Estimated by a model fitted to DFT

[ML-predicted r2SCAN+rVV10] Pm-3n Mo3Ga(110) on Fm-3m Rb2PtCl6(110) (remark: this method failed a lab check: work of separation): work of separation = 1.9 J/m²
[ML-predicted r2SCAN+rVV10] F-43m indium phosphide (110) on I4/mmm barium orthoplumbate (001): work of separation = 0.8 J/m²